Estimates, from a fitted model

For each compound: ML-estimated band gap energy [eV]; ML-estimated enthalpy of formation [eV per atom]
CsI0.7PbBr2.3 2.25 -1.3
Sr4VBi3O12 2.45 -2.3
Sr0.5025Ca2.8475Dy0.66Bi3 0.27 -1.0
Li0.95Na0.05GaO2 5.50 -2.3
Pb0.95Sn0.05Te0.5Se0.35S0.15 0.27 -0.42
Ca2As3F 0.94 -1.6
CaAl4S7 4.06 -1.6
Li13P4N10H3 4.75 -0.8
KNdGeS4 3.16 -1.5
MgH2F2S 6.44 -2.0
RbZrTe3Ag 0.54 -0.9
CaCrClO2 2.65 -2.7
Sn0.85V0.15O2 3.22 -2.0
LiAl0.04In0.96Se2 2.73 -1.0
Nd5Cu6O4Se7 2.02 -1.9
Na4Al3.68Ga0.32Si19 0.85 -0.06
K4MgO3 3.33 -1.7
Cd6S5F2 2.44 -1.1
FeSn2S4 0.96 -0.51
Eu2Sb2O7 (Fm-3m) 2.36 -2.5
RbPSe2 1.99 -0.68
GeN0.2O1.8 4.56 -1.8
KGdGeS3.6Te0.4 2.77 -1.4
Li2.7K0.3As (Fm-3m) 1.78 -0.75
Mn0.05Co2.95S4 0.48 -0.53
Hg2Al1.8In0.2Se5 1.78 -0.66
Sr0.75Ba0.25TaO2N 2.13 -2.6
Ga2Na2S6Si 3.64 -1.1
FeDy2Cl12 2.41 -1.7
CdHoBrO2 3.86 -2.5
Sr5Zn3Ge3S14 3.13 -1.4
CeSeF 2.07 -3.2